Rough figures, taken from calculations and perturbed at random

monoclinic HfO2 (P21/c), Ca on Hf's site next to In on Hf's site / approximate HSE06 / binding energy Eb (energy released on pairing) for Fermi level at the conduction band minimum -0.22 eV